C10H12N4O3 (space group P21) by ML-r2SCAN+rVV10 => hole mass 10 m_e